Predictions of a model fitted to DFT for possibly hypothetical materials

Calculations on TiCd3Ag2HgS7 [P212121] with ML-HSE06 yield an estimated band-gap energy of 2.0 eV. With ML-r2SCAN+rVV10, we obtain for triclinic C12H12I3N2Sb [P-1, no. 2] a formation energy per atom of -0.1 eV atom⁻¹. Calculations on triclinic Ni3Co5Ga4Sr [P-1, no. 2] with ML-r2SCAN yield an electron-phonon resistivity at 300 K of 31 μΩ-cm. Calculations on an Al0.6875Ga0.3125As0.4375P0.5625/AlSb heterostructure, (001) orientation, at the in-plane lattice constant of GaAs with ML-HSE06 + spin-orbit coupling (remark: this method failed a lab check) yield a valence band offset Ev(Al0.6875Ga0.3125As0.4375P0.5625) − Ev(AlSb) of -1.3 eV. With ML-r2SCAN, we obtain for Y4Co2InGe4 [C2/m] an electron-phonon resistivity at 300 K of 72 μΩ-cm. Calculations on melt-quenched amorphous BiLuLaOx (Bi:Lu:La = 63:19:18) with ML-r2SCAN (remark: a learned potential made the glass) yield a DC dielectric constant of 21. With ML-r2SCAN+rVV10, we obtain for P4/mmm TiAlN2(110) [rock salt (100)] on Fm-3m Al(111) (remark: this method failed a lab check) a W_sep of 1.5 J/m2. With ML-r2SCAN+U+rVV10, we obtain for the (101) facet of triclinic Ti5Pb5O14 [P1, no. 1] a surface energy γ of 0.9 J/m2. Calculations on orthorhombic Rh3Ca2Ba5 [Cmc21, no. 36] with ML-r2SCAN yield a Drude plasma frequency of 1.6 eV. Calculations on the (010) surface of K3NbTe4 [Pnma] with ML-r2SCAN+rVV10 yield an ionization potential of 4.2 eV. Calculations on trigonal AgCa2SbS4 [P3m1, no. 156] with ML-r2SCAN+rVV10 yield a formation energy per atom of -1.3 eV atom⁻¹. Calculations on amorphous Ho0.7Si0.3Al1.3 on InP with ML-r2SCAN with hybrid band edges (remark: a learned potential made the glass; this method failed a lab check; 4f levels left out) yield a conduction band offset Ec(Ho0.7Si0.3Al1.3) − Ec(InP) of 1.4 eV. Calculations on rhombohedral UAgS3 [R-3, no. 148] with ML-r2SCAN+rVV10 yield an effective mass of holes of 3.0 m_0. Calculations on the Pd–Th exchange defect in trigonal ThPdS2 [P3m1, no. 156] (charge: 0) with ML-r2SCAN yield a formation energy of a close antisite pair of 3.3 eV. Calculations on melt-quenched amorphous Ge0.47Ga0.4Se0.13 with ML-r2SCAN+D3 (remark: a learned potential made the glass) yield a formation energy per atom of -0.3 eV atom⁻¹. Calculations on Cl on O's site in Au2(SeO3)2(SeO4) [Cmc21] with an ML model of the study of a defect (r2SCAN+rVV10, against HSE06's band edges, with one trapped carrier's self-interaction removed) (remark: further charges may be stable) yield an E_f(defect) at EF = (EV + EC)/2 for the most favorable chemical potentials of 1.3 eV. With ML-r2SCAN+rVV10, we obtain for hexagonal Ba3SbN [P63/mmc, no. 194] an effective mass of holes of 0.3 m_0. With ML-r2SCAN+U, we obtain for monoclinic Mo7Cu2Co3Li6O28 [P21/c, no. 14] (at 300 K) a κ_lat without phonon-isotope scattering of 1.7 W/(m·K). With ML-r2SCAN+U, we obtain for rhombohedral VCr3AlLiO8 [R3m, no. 160] an effective mass of holes of 10 m_0. With ML-r2SCAN+rVV10, we obtain for In4S3 [Pnnm] an average LTC at 300 K excluding isotope scattering, from r2SCAN Boltzmann transport calculations of 0.8 W/(m·K). With ML-r2SCAN+rVV10, we obtain for rhombohedral Sb3Se2 [R-3m, no. 166] a shear elastic modulus of 15 GPa. With ML-r2SCAN+rVV10, we obtain for the (001) facet of tetragonal Al2MgSe4 [I-4, no. 82] a surface energy γ of 0.8 J/m2. Calculations on monoclinic rubidium dimolybdate [C2/m, no. 12] (at 300 K) with ML-r2SCAN yield a κ_lat without phonon-isotope scattering of 0.8 W/(m·K). With ML-HSE06, we obtain for orthorhombic U2LiKSe4 [P212121, no. 19] an estimated band-gap energy of 1.0 eV. With ML-r2SCAN, we obtain for triclinic NaSe6I2 [P-1, no. 2] a B0 of 12 GPa. Calculations on tetragonal Ca3Cu3GeOs [P-4m2, no. 115] with ML-r2SCAN yield a B0 of 62 GPa. With ML-r2SCAN, we obtain for CuInVO4F2 [Pna21] an estimated band-gap energy of 1.4 eV. With ML-r2SCAN, we obtain for a dilute solid solution of platinum in molybdenum a solution enthalpy referenced to the pure solute element of 0.3 eV. Calculations on tetragonal cadmium difluoride [P41212, no. 92] with ML-r2SCAN yield an average LTC at 300 K excluding isotope scattering, from r2SCAN Boltzmann transport calculations of 3.0 W/(m·K). Calculations on an Au (111) contact to monolayer PtTe2 with ML-r2SCAN+rVV10 yield an unrelaxed work of adhesion of 0.9 J/m2. Calculations on monoclinic PtMg3Y [P21/m, no. 11] with ML-r2SCAN, quasi-harmonic to first order yield an average linear CTE at 300 K (r2SCAN) of 15 ppm/°C. With ML-r2SCAN, we obtain for trigonal Al2AsO8P [P3221, no. 154] an ε(0) of 4.6.